crystal	symmetry	functional	elastic constant (C13) [GPa]
Ga6GeP2Pd16Pt8	P4/mmm	ML-r2SCAN	168
Sc5Ba4Pt	P4/mmm, no. 123	ML-r2SCAN	14
Mg3Rh3O8	R-3m, no. 166	ML-r2SCAN	124
Co5Ge3	Iba2	ML-r2SCAN	114
K2NiF4-type SrLaCoO4	I4mm, no. 107	ML-r2SCAN+U	97
Zr5Ru4Pd	P4/mmm, no. 123	ML-r2SCAN	125
Ba6Ge3Pd11Pt3	I4mm, no. 107	ML-r2SCAN	60
Sc4Pd2RhIn	R-3m, no. 166	ML-r2SCAN	79
HfRhS4	P21/c, no. 14	ML-r2SCAN	42
Y4Ti8In2CN4	Cm, no. 8	ML-r2SCAN	68
Hf3Fe6Ge3Se16	P-3m1, no. 164	ML-r2SCAN+rVV10	20
Na2TlSO4Cl3	P-1, no. 2	ML-r2SCAN	16